Mg3 Pb12 Sm2 Sn1 Te1 in I4_1/amd / ML-r²SCAN+rVV10 / bulk elastic modulus: 47.9 GPa
Mg1 Mn1 N2 Zn1 in P3m1 / ML-r2SCAN / bulk elastic modulus: 130 GPa
W3TeS5 in R-3m / ML-r²SCAN+rVV10 / bulk elastic modulus: 55 GPa
Cd1 F6 Ni1 Zn1 in P-31c / ML-r²SCAN+U / bulk elastic modulus: 100 GPa